Approximate values from a learned model for possibly hypothetical materials (not calculations)

| compound | space group | system | method | remark | defect formation energy at mid-gap [eV] |
|---|---|---|---|---|---|
| SrZn₂As₂ | #164 | silver substitutional on zinc (Ag_Zn), under the most favorable growth conditions for the defect | ML-r2SCAN+rVV10 with HSE06 band edges | further charges may be stable | -0.2 |
| Y5O2NS4 | C2/m | S vacancy, in the growth that favours it most | ML-r2SCAN with HSE06 band edges | further charges may be stable | 0.6 |
| Cu₂Al₂TeS₃ | #5 | germanium in an interstitial position (Geᵢ), under the most favorable growth conditions for the defect | ML-r2SCAN with HSE06 band edges | further charges may be stable | 2.8 |
| K₃NaIrO₆ | #167 | yttrium substitutional on potassium (Y_K), under the most favorable growth conditions for the defect | ML-r2SCAN with HSE06 band edges | further charges may be stable | 0.9 |
| Rb₂PbNpS₄ | #10 | neptunium monovacancy (V_Np), under the most favorable growth conditions for the defect | ML-r2SCAN+rVV10 with HSE06 band edges | further charges may be stable | 2.0 |
| Lu₅GaS₉ | #2 | hafnium substitutional on lutetium (Hf_Lu), under the most favorable growth conditions for the defect | ML-r2SCAN with HSE06 band edges | further charges may be stable | -0.1 |
| BaGeO₃ | #19 | gallium substitutional on germanium (Ga_Ge), under the most favorable growth conditions for the defect | ML-r2SCAN with HSE06 band edges | further charges may be stable | 0.8 |
| LiAlS₂ | #122 | samarium substitutional on lithium (Sm_Li), under the most favorable growth conditions for the defect | ML-r2SCAN with HSE06 band edges | further charges may be stable | 1.4 |